# Surrogate-model predictions for possibly hypothetical materials (not calculations)

Ba3Ta2O8 (space group R-3m); ML-r2SCAN (remark: without LO-TO splitting); highest-frequency Γ mode without LO–TO splitting: 868 cm^-1
Si3Ti on amorphous ZrO2; ML-r2SCAN (remark: a learned potential made the glass); unrelaxed W_ad: 1.88 J/m²
ordered Sb0.5P1.5Al (space group Cc); ML-r2SCANh; static dielectric constant ε_0: 11.4
Hf4PtW3 (space group P-3m1); ML-r2SCAN; G-modulus: 65 GPa
LiRuSi (space group P4/nmm); ML-r2SCAN; ΔE_f: -0.44 eV/atom
Ba3Cr2Si3O12 (space group Ia-3d); ML-r2SCAN+U and HSE06; ε_∞: 3.48
(001)-oriented Sc2Al8V6Pd6Rh surface (space group Amm2); ML-r2SCAN; work function φ: 3.98 eV
Rb2Ag2PuSe4 (space group C2/m); ML-HSE06; estimated VBM–CBM gap: 0.73 eV
K4BaGe3O9 (space group C2); ML-r2SCAN; electron band mass: 0.46 mₑ
a-Si0.15Te0.22Se0.63; ML-r2SCAN with HSE06's shift (remark: a learned potential made the glass; this method failed a lab check); estimated E_g (Tauc): 1.15 eV
(001)-oriented Fr2HgTe2 surface (space group C2/m); ML-r2SCAN+rVV10; VBM depth below vacuum: 4.04 eV
a-Co0.37Ta0.27Fe0.18B0.18; ML-r2SCAN (remark: a learned potential made the glass; the modulus is about 15% above a fully relaxed glass's); E: 188 GPa
Sr2PdFe (space group Pmmn), (001) surface; ML-r2SCAN; work function φ: 2.55 eV
Ge0.9375Sn0.0625/Si0.8125Ge0.09375Sn0.09375 on Si0.5Ge0.5(001); ML-HSE06 with spin–orbit coupling (remark: this method failed a lab check); barrier height for holes going from Ge0.9375Sn0.0625 to Si0.8125Ge0.09375Sn0.09375: 0.71 eV
orthorhombic perovskite BaTiO3(100) covered by face-centered cubic Pd(110); ML-r2SCAN+rVV10 with HSE06 band edges (remark: this method failed a lab check); n-type barrier height: 0.62 eV
Cs3KCu3Sn9Te16 (space group P3m1); ML-r2SCAN+rVV10; ΔE_f: -0.44 eV/atom